1. LaF3 (space group P-3c1): ML-r2SCAN shifted to the HSE06 gap optical absorption edge at 1 μm⁻¹ (direct transitions only) 9.36 eV
2. calcium platinum fluoride (CaPtF6) (space group P-31c, trigonal): ML-r2SCAN shifted to the HSE06 gap optical absorption edge at 1 μm⁻¹ (direct transitions only) 5.03 eV
3. francium rubidium aluminum chloride (Fr2RbAlCl6) (space group Fm-3m, cubic): ML-r2SCAN+rVV10 shifted to the HSE06 gap optical absorption edge at 1 μm⁻¹ (direct transitions only) 6.46 eV
4. AgPTe3F6 (space group C2/m): ML-r2SCAN+rVV10 shifted to the HSE06 gap optical absorption edge at 1 μm⁻¹ (direct transitions only) 2.17 eV